Estimates, from a fitted model

# ML-estimated specific resistance [μΩ·cm]
Rh2Mg2Gd is 29
SnInTb3 is 110
Mo0.8Ta0.2 is 6.4
AuGa3Y is 29
Sn2Ta2Cr is 170
CeOs3B2 is 90
Bi2Cu6Sc6Gd6Sb9 is 76
RhEuSb is 100
K5Ta2 is 43
PbPd2Ni is 34
Cr3Al2MgC3 is 120
Fe0.92Co0.08As is 500
Ti3S4 is 290
CePd1.79Ge2.21 is 90
GdAl1.83Si0.17 is 100
CeSi2COs2 is 110
PtMoZrHfC4 is 120
Zn0.4Ge0.6 is 32
CdCoEr4 is 110
AuNi4 is 9
Cr2CaAs2 is 51
MnCeAs3 is 280
PtSiPd is 57
Tb2CS is 80
GeNdPt3 is 90
Sn6Sb5 is 35
Lu5CuSn3 is 75
TiGa2 is 31
HoFe4Sn0.15Al7.85 is 72
EuCuBi0.9Te0.1 is 150
Ga2Ce4O is 170
Er4Sb3 is 160